Machine-learning estimates for possibly hypothetical materials:

* Gd5As2O10Br (C2/m): ML-r2SCAN ΔE to next CB (same spin) 0.2 eV
* triclinic C₁₆H₁₄FeBr₄O₂S₂ (P1̄, No. 2): ML-r2SCAN+rVV10 ΔE to next CB (same spin) 0.0 eV
* triclinic AgCrV₂O₇ (P1̄, No. 2): ML-r2SCAN+U ΔE to next CB (same spin) 0.0 eV
* tetragonal AsCrGeO₆ (P4₂nm, No. 102): ML-r2SCAN ΔE to next CB (same spin) 0.3 eV
* monoclinic MgCrF₅ (C2/c, No. 15): ML-r2SCAN+U ΔE to next CB (same spin) 0.4 eV
* TlSrMnCl6 (C2): ML-r2SCAN+U+rVV10 ΔE to next CB (same spin) 3.5 eV
* NdRu3(BO3)4 (R32): ML-r2SCAN+U ΔE to next CB (same spin) 0.3 eV
* monoclinic Ba₃TiMo₂O₉ (C2, No. 5): ML-r2SCAN+U ΔE to next CB (same spin) 0.0 eV
* trigonal LiSrCuF₆ (P312, No. 149): ML-r2SCAN+rVV10 ΔE to next CB (same spin) 0.0 eV
* TmCu2O4 (C2/c): ML-r2SCAN ΔE to next CB (same spin) 0.3 eV
* monoclinic RbMoBr₃F₃ (Cm, No. 8): ML-r2SCAN+U+rVV10 ΔE to next CB (same spin) 0.0 eV
* orthorhombic AgAuV₂O₆ (Cmcm, No. 63): ML-r2SCAN ΔE to next CB (same spin) 0.0 eV
* orthorhombic SiGeIrO₆ (Immm, No. 71): ML-r2SCAN+U ΔE to next CB (same spin) 0.5 eV
* triclinic MgCrV(AsO₄)₂F₂ (P1̄, No. 2): ML-r2SCAN+U ΔE to next CB (same spin) 0.1 eV
* orthorhombic Y₃OsCl₇ (Cmcm, No. 63): ML-r2SCAN ΔE to next CB (same spin) 0.0 eV
* orthorhombic Li₃CeU₂Se₆ (Pna2₁, No. 33): ML-r2SCAN+rVV10 ΔE to next CB (same spin) 0.0 eV
* monoclinic K₆AlVO₆ (Cm, No. 8): ML-r2SCAN+U ΔE to next CB (same spin) 0.5 eV
* triclinic Ca₁₆H₂₄N₂NiO₁₄S₂ (P1̄, No. 2): ML-r2SCAN+rVV10 ΔE to next CB (same spin) 0.2 eV
* monoclinic EuPF₇ (P2₁/c, No. 14): ML-r2SCAN ΔE to next CB (same spin) 0.3 eV
* Rb3MnCl7 (P4/mbm): ML-r2SCAN+U+rVV10 ΔE to next CB (same spin) 0.0 eV
* monoclinic CaCo₂Ti₄O₁₂ (C2, No. 5): ML-r2SCAN+U+rVV10 ΔE to next CB (same spin) 0.0 eV
* trigonal TlGd(SO₄)₂ (P3̄m1, No. 164): ML-r2SCAN ΔE to next CB (same spin) 0.1 eV
* orthorhombic Fe₂OCl₃ (Imma, No. 74): ML-r2SCAN+U ΔE to next CB (same spin) 0.0 eV
* trigonal NbCrSbO₆ (P3̄1c, No. 163): ML-r2SCAN+U ΔE to next CB (same spin) 0.1 eV
* monoclinic CuCoF₄ (P2₁/c, No. 14): ML-r2SCAN+U ΔE to next CB (same spin) 0.1 eV
* Ce(SiN2)F (Cmcm): ML-r2SCAN ΔE to next CB (same spin) 0.0 eV
* Li10MoWO8 (I41): ML-r2SCAN+U ΔE to next CB (same spin) 0.2 eV
* triclinic FeSbO₂F (P1, No. 1): ML-r2SCAN+U+rVV10 ΔE to next CB (same spin) 0.3 eV
* monoclinic Cu₂AgO₄F₂ (Cc, No. 9): ML-r2SCAN+U ΔE to next CB (same spin) 0.1 eV
* RbGdSeS (P63mc): ML-r2SCAN+rVV10 ΔE to next CB (same spin) 0.0 eV
* rhombohedral ZnNiAl₄O₈ (R3m, No. 160): ML-r2SCAN+U ΔE to next CB (same spin) 0.1 eV
* KCeNiS3 (Cmcm): ML-r2SCAN ΔE to next CB (same spin) 0.0 eV